Estimated by a model fitted to DFT

At the ML-predicted r2SCAN+rVV10 level, P4/mmm CoPt(100) on R-3m SnSb2Te4(0001) (remark: this method failed a lab check: work of separation) shows a W_sep of 2.12 J/m2.
According to ML-predicted r2SCAN+rVV10, PbBr2(001) [Pnma] covered by Pd3Sn(100) [Pm-3m] (remark: this method failed a lab check: work of separation) has a W_sep of 1.08 J/m2.
At the ML-predicted r2SCAN+rVV10 level, HfN(100) [Fm-3m] covered by CoSi2(111) [Fm-3m] shows a W_sep of 2.57 J/m2.
According to ML-predicted r2SCAN+rVV10, P63/mcm Zr5Si3(10-10) on F-43m ScNiBi(110) (remark: this method failed a lab check: work of separation) has a W_sep of 2.69 J/m2.
According to ML-predicted r2SCAN+rVV10, GdNbO4(110) [C2/c] covered by NdPdBi(100) [F-43m] has a W_sep of 1.34 J/m2.
According to ML-predicted r2SCAN+rVV10, TbHg(111) [Pm-3m] covered by Ti2AlN(0001) [P6_3/mmc] has a W_sep of 3.16 J/m2.
At the ML-predicted r2SCAN+rVV10 level, Fd-3m YIr2(111) on R-3m Sb2Te2Se(0001) (remark: this method failed a lab check: work of separation) shows a W_sep of 1.81 J/m2.
According to ML-predicted r2SCAN+rVV10, RbTmS2(10-11) [R-3m] covered by Sm(0001) [P6_3/mmc] (remark: this method failed a lab check: work of separation) has a W_sep of 1.18 J/m2.
At the ML-predicted r2SCAN+rVV10 level, Fm-3m Cu(100) on P42/mnm ZnF2(110) (remark: this method failed a lab check: work of separation) shows a W_sep of 0.79 J/m2.
According to ML-predicted r2SCAN+rVV10, MgB2(10-11) [P6/mmm] covered by LiPd(0001) [P-6m2] has a W_sep of 2.72 J/m2.
According to ML-predicted r2SCAN+rVV10, Lu(0001) [P6_3/mmc] covered by Mo2N(001) [I4_1/amd] has a W_sep of 3.55 J/m2.
According to ML-predicted r2SCAN+rVV10, TlInTe2(110) [I4/mcm] covered by In(101) [I4/mmm] (remark: this method failed a lab check: work of separation) has a W_sep of 0.69 J/m2.
According to ML-predicted r2SCAN+rVV10, BaF2(110) [Fm-3m] covered by LaTe(100) [Fm-3m] (remark: this method failed a lab check: work of separation) has a W_sep of 0.57 J/m2.
At the ML-predicted r2SCAN+rVV10 level, R-3m MoB2(01-12) on P6/mmm HfB2(0001) shows a W_sep of 4.6 J/m2.
According to ML-predicted r2SCAN+rVV10, Pm-3m Sc3InN(100) on Fm-3m ZrN(100) has a W_sep of 3.87 J/m2.
According to ML-predicted r2SCAN+rVV10, Pm-3m LuMg(110) on Fd-3m NdMg2(110) has a W_sep of 1.99 J/m2.